Estimated by a model fitted to DFT

According to ML-r²SCAN+rVV10, ErSb(100) on top of Bi$_{2}$O$_{2}$Se(101) (remark: this method failed a lab check: work of separation) has an ideal work of separation (W$_{sep}$) of 0.84 J m⁻².
At the ML-r²SCAN+rVV10 level, Pm-3m TiRu(111) on P-3m1 Sb2Te(0001) shows an ideal work of separation (W$_{sep}$) of 3.26 J m⁻².
According to ML-r²SCAN+rVV10, AuSn$_{4}$(001) on top of cubic C(111) (remark: this method failed a lab check: work of separation) has an ideal work of separation (W$_{sep}$) of 2.77 J m⁻².
At the ML-r²SCAN+rVV10 level, Ru(0001) in contact with ReO$_{3}$(110) (remark: this method has passed no lab check, and failed one on pairs that react) shows a separation work of 1.3 J m⁻².
According to ML-r²SCAN+rVV10, Be(0001) in contact with YPO$_{4}$(100) (remark: this method failed a lab check: a work of adhesion's change between two substrates) has a separation work of 0.74 J m⁻².
At the ML-r²SCAN+rVV10 level, I4/mmm In(101) on Ibam V6Si5(110) shows an ideal work of separation (W$_{sep}$) of 1.99 J m⁻².
At the ML-r²SCAN+rVV10 level, YbHg(111) on top of HgIn(11-20) shows an ideal work of separation (W$_{sep}$) of 1.85 J m⁻².
At the ML-r²SCAN+rVV10 level, LiO(10-12) on top of Ag$_{2}$BaSnS$_{4}$(001) shows an ideal work of separation (W$_{sep}$) of 0.52 J m⁻².
According to ML-r²SCAN+rVV10, Au(111) on top of Pd$_{2}$B(010) has an ideal work of separation (W$_{sep}$) of 2.41 J m⁻².
At the ML-r²SCAN+rVV10 level, Mn$_{2}$Au(001) on top of La$_{2}$Sn$_{2}$O$_{7}$(100) (remark: this method failed a lab check: work of separation) shows an ideal work of separation (W$_{sep}$) of 2.65 J m⁻².
At the ML-r²SCAN+rVV10 level, AlTaO$_{4}$(010) on top of Ca$_{4}$As$_{2}$O(001) shows an ideal work of separation (W$_{sep}$) of 1.8 J m⁻².
According to ML-r²SCAN+rVV10, AgMg(110) in contact with Ti$_{2}$N(111) (remark: this method has passed no lab check, and failed one on pairs that react) has a separation work of 2.14 J m⁻².
According to ML-r²SCAN+rVV10, Pm-3m Ti3InN(100) on I41/amd Sn(110) has an ideal work of separation (W$_{sep}$) of 2.4 J m⁻².
At the ML-r²SCAN+rVV10 level, Pt(111) in contact with PbWO$_{4}$(001) (remark: this method failed a lab check: a work of adhesion's change between two substrates) shows a separation work of 0.77 J m⁻².
According to ML-r²SCAN+rVV10, Yb(110) on top of Hf$_{5}$Si$_{3}$(0001) has an ideal work of separation (W$_{sep}$) of 2.01 J m⁻².
According to ML-r²SCAN+rVV10, Ti(0001) on top of WTe$_{2}$(001) has an ideal work of separation (W$_{sep}$) of 1.86 J m⁻².
According to ML-r²SCAN+rVV10, PdAs$_{2}$(111) on top of Mg$_{4}$Ta$_{2}$O$_{9}$(0001) (remark: this method failed a lab check: work of separation) has an ideal work of separation (W$_{sep}$) of 0.85 J m⁻².
At the ML-r²SCAN+rVV10 level, Sr(111) on V2C(110) (ζ-Fe2N structure) (remark: this method has passed no lab check, and failed one on pairs that react) shows a separation work of 2.07 J m⁻².
At the ML-r²SCAN+rVV10 level, YB$_{4}$(100) on top of AgBr(100) (remark: this method failed a lab check: work of separation) shows an ideal work of separation (W$_{sep}$) of 1.67 J m⁻².
According to ML-r²SCAN+rVV10, R-3 ZnGeO3(0001) on Fm-3m BaF2(111) has an ideal work of separation (W$_{sep}$) of 0.64 J m⁻².
At the ML-r²SCAN+rVV10 level, NbGe$_{2}$(10-10) on top of Ti$_{3}$AlN(100) shows an ideal work of separation (W$_{sep}$) of 3.13 J m⁻².
At the ML-r²SCAN+rVV10 level, P6222 TaGe2(0001) on Im-3m Li(111) shows an ideal work of separation (W$_{sep}$) of 2.07 J m⁻².
According to ML-r²SCAN+rVV10, P213 OsSi(110) on P21/m ZrSe3(001) has an ideal work of separation (W$_{sep}$) of 1.01 J m⁻².
At the ML-r²SCAN+rVV10 level, Bi$_{2}$O$_{2}$Se(112) on top of InSe(0001) (P6$_{3}$/mmc) shows an ideal work of separation (W$_{sep}$) of 0.32 J m⁻².
According to ML-r²SCAN+rVV10, CaF$_{2}$(111) on top of CaCd$_{2}$As$_{2}$(0001) has an ideal work of separation (W$_{sep}$) of 0.33 J m⁻².
According to ML-r²SCAN+rVV10, Fm-3m Ag(110) on Cmc21 Cs2Se3(110) (remark: this method failed a lab check: work of separation) has an ideal work of separation (W$_{sep}$) of 0.59 J m⁻².
According to ML-r²SCAN+rVV10, P42/mnm IrO2(100) on P-3m1 Ni2In3(10-10) has an ideal work of separation (W$_{sep}$) of 2.52 J m⁻².
At the ML-r²SCAN+rVV10 level, Ce(001) in contact with HfGeO$_{4}$(112) (remark: this method failed a lab check: a work of adhesion's change between two substrates) shows a separation work of 3.07 J m⁻².
At the ML-r²SCAN+rVV10 level, Nb(110) on top of Cu$_{3}$Au(111) shows an ideal work of separation (W$_{sep}$) of 3.71 J m⁻².
According to ML-r²SCAN+rVV10, FeB(210) on top of LaOF(001) (remark: this method failed a lab check: work of separation) has an ideal work of separation (W$_{sep}$) of 1.04 J m⁻².
According to ML-r²SCAN+rVV10, KErS$_{2}$(0001) on top of Sm$_{2}$O$_{2}$S(0001) has an ideal work of separation (W$_{sep}$) of 0.26 J m⁻².
At the ML-r²SCAN+rVV10 level, P213 RhSi(110) on I-42d CdSnP2(110) (remark: this method failed a lab check: work of separation) shows an ideal work of separation (W$_{sep}$) of 1.56 J m⁻².